Estimates, from a fitted model

Columns: ML-estimated band gap [electronvolts]; ML-estimated linear thermal expansivity [10⁻⁶/K]; ML-estimated volume per atom V₀ [Å³]
SrMnTeF: 1.8 16.7 22.7
GdSc(FeO3)2: 1.9 9.6 11.21
Sr0.4Be0.6Ga2Te4 (I4/mcm): 1.1 16.4 29.8
Cu3Bi3Sb3S10I: 1.0 13.1 23.7
La2FeIr0.8Ti0.2O6 (P2_1/c): 1.1 9.0 12.35
Eu2GeO4: 2.3 10.0 15.55
AgAl0.1Ga0.9O2: 2.6 7.8 12.23
CsGa5Hg4Se12: 1.9 10.6 26.9
GeTe0.8O0.2: 0.65 15.0 26.0
TlYS2: 2.1 15.6 25.7
Tl3NdH6: 1.6 25.6 15.67
IrGa4Se8: 1.9 9.5 23.9
Ca2Fe2GeTeS5: 1.3 12.5 22.1
Ca2ZnCu2(TeO)2 (I4/mmm): 2.0 16.7 17.70
CuTe4Au: 0.12 14.5 26.3
Sb0.04GaN0.96: 2.4 3.9 11.95
FeSi0.4P0.6: 0.22 11.6 11.59
InAs0.04Sb0.96: 0.17 5.1 33.9
RbTi2V3S12: 0.66 19.6 22.4
Cu6BiS6: 0.9 13.6 17.84
Rb2Sr3P4O14 (P212121): 6.8 18.9 15.51
Gd1.8Tb0.2O3: 5.4 9.0 15.61
Tm4Ti(SO)4: 1.0 11.1 16.86
Cd0.99Ag0.01Te: 1.5 4.8 33.2
Cu3O3S0.97Se0.03Ta: 2.3 10.2 14.17
Ba2ScRu0.97Os0.03O6: 1.4 8.8 13.58
Al1.6Fe0.4O3: 3.1 6.7 9.43
Pb0.6Sn0.4Se: 0.10 20.2 28.1
Ru0.95Rh0.05S1.96: 1.3 7.2 14.64
BaCrNa2O8P2: 3.2 15.5 12.65
BaZnTeF: 2.2 19.6 24.6
CrSe2 (chromium diselenide): 0.60 11.1 19.73